Surrogate-model predictions

monoclinic HfO2, nearest-neighbor pair of a nickel atom at an interstitial site and a fluorine interstitial | ML-HSE06 (remark: shallow levels aren't counted) | transition level above valence band (-2/-3): 5.6 eV
wurtzite ZnO (P63mc), one Y atom in place of a host Zn atom as a nearest neighbour of the F_i defect | surrogate HSE06 | binding energy with pair and constituents neutral: 2.97 eV
zinc-blende ZnSe, single Sn atom replacing Zn in the first coordination shell of Ga at a site normally held by Se | ML-predicted HSE06 | binding energy with pair and constituents neutral: 1.61 eV
wurtzite GaN (P63mc), nearest-neighbor pair of hafnium on the gallium site and a beryllium atom occupying a gallium site | ML-HSE06 | E_B (neutral): 3.38 eV
4H-SiC (P63mc), Al_C-N_i pair | ML-predicted HSE06 (remark: shallow levels aren't counted) | transition level above valence band (-1/-2): 2.7 eV
bixbyite In2O3, single Li atom replacing In immediately neighbouring one Al atom in place of a host In atom | surrogate HSE06 | binding energy (attraction positive) for Al_In(0) + Li_In(-2) → Al_In–Li_In(-2): 0.03 eV
La2O3, Te_O–V_O pair in charge state +2, hexagonal | ML-predicted HSE06 | diffusion barrier: 2.08 eV
SnO, diffusing Hf interstitials with charge +4, tetragonal | surrogate r2SCAN | migration energy: 1.35 eV
MgO (Fm-3m), single Hf atom replacing Mg directly beside Ga at a site normally held by Mg | estimated HSE06 | binding energy (positive if they attract) (between neutral defects): 1.35 eV
monoclinic ZrO2, Se at an O site next to an Y_Zr substitution | ML-HSE06 (remark: shallow levels aren't counted) | transition level above valence band (+1/-1): 1.94 eV
alpha-Al2O3, nearest-neighbour configuration of the Al monovacancy and one P atom in place of a host Al atom | ML-estimated HSE06 (remark: shallow levels aren't counted) | ε(+1/0) referenced to the valence band edge: 1.11 eV
zinc-blende GaP (F-43m), Ge on Ga's site next to La on Ga's site | ML-HSE06 | binding energy, neutral complex from neutral partners: 0.09 eV
rutile TiO2, nearest-neighbor pair of a Co_i interstitial and Na replacing a Ti atom | surrogate HSE06 (remark: shallow levels aren't counted) | E(0/-1) − E_VBM: 1.13 eV
hafnon (HfSiO4), substitutional zinc on the silicon sublattice beside lanthanum on the silicon site | estimated HSE06 | complex binding energy for total charge -3: -0.61 eV
bulk 2H-WSe2, Sb occupying one W site with a single Hf atom replacing W as its nearest neighbour | ML-predicted HSE06 (remark: shallow levels aren't counted) | transition level above valence band (-1/-2): 0.58 eV
HfZrO4 (Pc), Lu substituting for Zr paired with a Zn atom occupying a Hf site, an ordered alloy | ML-estimated HSE06 | neutral complex dissociation energy: 0.85 eV
germanium, Ti at a Ge site beside N on the Ge site | ML-HSE06 (remark: shallow levels aren't counted) | ε(+1/0) above the valence band maximum: 0.21 eV
zinc-blende GaAs, interstitial Li immediately neighbouring substitutional Hf on the Ga site | surrogate HSE06 | pair binding energy at total charge 0: -0.01 eV
Si (silicon), pair made of vanadium at an interstitial site and Ni at an interstitial site | ML-estimated hybrid DFT (HSE06) (remark: shallow levels aren't counted) | transition level above valence band (+1/0): 0.89 eV
zircon-type ZrSiO4, F on O's site next to Sn on Zr's site | ML-estimated HSE06 | binding energy (attraction positive) for F_O(+1) + Sn_Zr(0) → F_O–Sn_Zr(+1): 0.1 eV
bulk hexagonal BN, complex of substitutional fluorine on the nitrogen sublattice and phosphorus replacing a boron atom | ML-predicted HSE06 (remark: shallow levels aren't counted) | +1/0 level, VBM-referenced: 2.82 eV
Si3N4 (P63/m), Hf migration by the interstitial mechanism, β-phase, charge 0 | ML-r2SCAN | kinetic barrier to long-range diffusion: 0.65 eV
2H-AlN, As on N's site next to Ca on Al's site | estimated HSE06 (remark: shallow levels aren't counted) | energy of the +2/+1 transition above the valence band top: 1.21 eV
α-quartz SiO2, interstitial O immediately neighbouring the Te-on-O substitution | ML-HSE06 (remark: shallow levels aren't counted) | transition level above valence band (+1/0): 2.45 eV
tetragonal GeO2, interstitial Cu next to interstitial Cu | ML-estimated HSE06 | binding energy (positive if they attract) (Fermi level at the conduction band's bottom): 1.11 eV
zinc-blende ZnS (F-43m), nearest-neighbour configuration of one C atom in place of a host Zn atom and P on the S sublattice | estimated HSE06 | binding energy at E_F = mid-gap: 1.99 eV
BeO, mobile interstitial Br carrying total charge +1, wurtzite | estimated r2SCAN | migration barrier: 1.91 eV
InGaZnO4 (P2/m), Si on Zn's site next to a vacancy of Zn, an ordered alloy | ML-predicted HSE06 | energy lowering upon pairing, Si_Zn(+2) + v_Zn(-1) → Si_Zn–v_Zn(+1): 1.29 eV
bixbyite Sc2O3, N_O substitution next to Sn replacing a Sc atom | ML-HSE06 (remark: shallow levels aren't counted) | thermodynamic +2/+1 level above the valence band: 1.55 eV
Si2N2O (Cmc21), substitutional B on the Si site and one Te atom in place of a host N atom on neighbouring sites | estimated HSE06 (remark: shallow levels aren't counted) | ε(+3/+2) referenced to the valence band edge: 0.12 eV
rhombohedral LaAlO3 (R-3c), Fe_i defect with substitutional Sc on the Al site as its nearest neighbour | estimated HSE06 (remark: shallow levels aren't counted) | +4/+3 thermodynamic level (from VBM): 0.45 eV
β-Ga2O3 (C2/m), In occupying one Ga site with Cd substituting for Ga as its nearest neighbour | surrogate HSE06 (remark: shallow levels aren't counted) | thermodynamic +1/0 level above the valence band: 0.56 eV